Values estimated by a neural network for real and hypothetical materials

[ML-r2SCAN+rVV10] C22H17P [P21, monoclinic], temperature: 300: average LTC at 300 K excluding isotope scattering, from r2SCAN Boltzmann transport calculations = 1.4 W/m-K
[ML-HSE06+SOC] InxAl1−xAs (x = 0.875)/In0.1875Al0.8125As0.6875Sb0.3125 heterostructure on a (001) GaSb substrate (remark: this method failed a lab check): conduction band offset (In0.1875Al0.8125As0.6875Sb0.3125 relative to In0.875Al0.125As) = 0.9 eV
[ML-PBEsol] KMgAsO4 [C2/m], (13-2) surface: ionization energy = 6.1 eV
[ML-r2SCAN+rVV10 with HSE06 band edges] cubic Nb(100)/orthorhombic Bi2TeO5(100) (remark: this method failed a lab check): n-SBH = 1.1 eV
[ML-r2SCAN] Ta5B6 on β-Ga2O3(001): interface energy per unit area = 1.6 J/m²
[ML-HSE06] Sc4Si2O7S3 [I41/amd, tetragonal], S-site Al (remark: further charges may be stable): (0/−1) thermodynamic transition level above the valence band edge = 2.7 eV
[ML-r2SCAN] La4PbSb2 [I-42d, tetragonal], (100) facet: fluorine adsorption energy calculated with the r²SCAN functional = -3.2 eV
[ML-r2SCAN] Zr2VRe3 [R-3m, rhombohedral], (10-14) facet: surface energy γ = 3.1 J/m²